Within ML-OFR2, NaNiMn (space group Pnma) is found to have a heat of formation of 0.3 eV atom⁻¹. MnFeHg2 (space group P6/mmm) was studied in ML-r2SCAN, where its heat of formation equals 0.2 eV atom⁻¹. Within ML-r2SCAN+rVV10, RbTlAu2S2 (space group Amm2) is found to have a heat of formation of -0.5 eV atom⁻¹. Within ML-r2SCAN, Ca2NiSn3 (space group P63/mmc) is found to have a heat of formation of -0.5 eV atom⁻¹.